Surrogate-model predictions for possibly hypothetical materials

When amorphous Si19.6Al10.2Ba7.9O62.3 is calculated with ML-r2SCAN+rVV10 (remark: a learned potential made the glass), the energy of formation ΔE_f is -3.16 eV/atom.

When amorphous Al82Ta11Nb7 oxide is calculated with ML-r2SCAN+rVV10 (remark: a learned potential made the glass), the energy of formation ΔE_f is -3.17 eV/atom.

When amorphous Hf33.2Lu3.9Si2O30.5N30.5 is calculated with ML-r2SCAN+rVV10 (remark: a learned potential made the glass), the energy of formation ΔE_f is -2.67 eV/atom.

We ran ML-r2SCAN+rVV10 on amorphous tantalum-chromium-nitrogen-hydrogen (29 at.% Ta, 17 at.% Cr, 37 at.% N and 17 at.% H, density 2.401 g/cm³) (remark: a learned potential made the glass) and found that its energy of formation ΔE_f is -0.66 eV/atom.

We ran ML-r2SCAN+rVV10 on amorphous B0.688C0.312:H (4 at.% H, density 2.944 g/cm³) (remark: a learned potential made the glass) and found that its energy of formation ΔE_f is 0.36 eV/atom.

We ran ML-r2SCAN+rVV10 on amorphous Al-doped Nb2O5 (7 cation % Al) (remark: a learned potential made the glass) and found that its energy of formation ΔE_f is -2.85 eV/atom.

We ran ML-r2SCAN+rVV10 on amorphous Hf18.4Lu14.9Ta2.1O64.5 (remark: a learned potential made the glass) and found that its energy of formation ΔE_f is -3.72 eV/atom.

When amorphous Al42Zr28Se30 is calculated with ML-r2SCAN+rVV10 (remark: a learned potential made the glass), the energy of formation ΔE_f is -0.73 eV/atom.

When amorphous Ti23.72Ta7.69Ge0.64O67.95 is calculated with ML-r2SCAN+rVV10 (remark: a learned potential made the glass), the energy of formation ΔE_f is -3.19 eV/atom.

We ran ML-r2SCAN+rVV10 on amorphous Ba33W27Pb22Nb18 oxide (remark: a learned potential made the glass) and found that its energy of formation ΔE_f is -2.62 eV/atom.

We ran ML-r2SCAN+rVV10 on amorphous H41La51C8 at 2.000 g/cm³ (remark: a learned potential made the glass) and found that its energy of formation ΔE_f is -0.44 eV/atom.

When amorphous As9Ge6Te62Se23 is calculated with ML-r2SCAN+rVV10 (remark: a learned potential made the glass), the energy of formation ΔE_f is 0.06 eV/atom.